Ta₂AlC/aluminum arsenide (001) by ML-r2SCAN with HSE06 band edges (remark: this method failed a lab check) => hole barrier 1.4 eV
cobalt distannide/H-terminated diamond(111) by ML-r2SCAN with HSE06 band edges (remark: this method failed a lab check) => hole barrier 0.5 eV